Output of a DFT surrogate for materials that may not exist (not calculations)

Formula; Symmetry; System; Functional; Remark; Result
orthorhombic Ca4HfN4; Cmcm, orthorhombic; -; ML-r²SCAN; -; hole effective mass 2.1 m₀
monoclinic B19H11NO2; Pc, monoclinic; -; ML-r2SCAN+rVV10; -; electron band mass 5 m₀
ML BiOCl/Sn (100) interface; -; -; ML-r2SCAN+rVV10; -; unrelaxed work of separation W_sep 0.3 J m-2
hexagonal Zr2Ni5Pt5; P6_3/mmc, hexagonal; -; ML-PBEsol; -; bulk modulus 231 GPa
LaIn0.5Al0.5O3–KNbO3 heterointerface (substrate: SrTiO3(001)); -; -; an ML model of a dielectric-dependent hybrid + SOC; this method failed a lab check; valence band offset ΔE_v (positive if lower in the second layer) -0.1 eV
orthorhombic RbTmZnTe3(0 1 0) surface; Cmcm, orthorhombic; from the bulk band edges; ML-r2SCAN+rVV10; 4f levels left out; ionization potential (IP) 3.0 eV
triclinic Ba3Nb2CdBi2O12; P-1, triclinic; hydrogen at an interstitial site (H_i); ML-HSE06; further charges may be stable; acceptor ionization energy (-1/0) 3.2 eV
Ti5VPd4; P4/mmm; -; ML-r²SCAN; -; plasma frequency ω_p 3.4 eV
orthorhombic Cr2SnSO8; Cmmm, orthorhombic; -; ML-r2SCAN+U; -; estimated bandgap energy 1.8 eV
La in the Al matrix (T = 500 K); -; -; ML-r²SCAN; -; ΔG_seg (bulk → GB) -1.8 eV
orthorhombic Zn2InAsS2(1 3 2) surface; Imm2, orthorhombic; -; ML-r²SCAN; -; γ_surf 0.5 J m-2
rhombohedral NaTi2W2N5(10-11) surface; R-3m, rhombohedral; -; ML-PBEsol; -; γ_surf 1.9 J m-2